Machine-learning estimates, not calculations

{"compound": "Al(100) covered by Tc(101̄0)", "method": "ML-r2SCAN+rVV10", "work of separation [J/m²]": 4.19}
{"compound": "Cmce Ga(111) on P4/mmm NbRu(101)", "method": "ML-r2SCAN+rVV10", "work of separation [J/m²]": 3.09}
{"compound": "ZrN(100) covered by CrB(111)", "method": "ML-r2SCAN+rVV10", "work of separation [J/m²]": 2.83}
{"compound": "LaYO₃(100) covered by In(101)", "method": "ML-r2SCAN+rVV10", "remark": "this method failed a lab check: work of separation", "work of separation [J/m²]": 0.85}
{"compound": "LaRh₂(110) covered by NbIr₃(110)", "method": "ML-r2SCAN+rVV10", "work of separation [J/m²]": 4.99}
{"compound": "NdHg(110) covered by Mo₂GaC(0001)", "method": "ML-r2SCAN+rVV10", "work of separation [J/m²]": 3.19}
{"compound": "CuInO₂(112̄0) covered by PtAl(110)", "method": "ML-r2SCAN+rVV10", "remark": "this method failed a lab check: work of separation", "work of separation [J/m²]": 2.43}
{"compound": "Mg₃Sb₂(0001) covered by HfRu(110)", "method": "ML-r2SCAN+rVV10", "remark": "this method failed a lab check: work of separation", "work of separation [J/m²]": 1.97}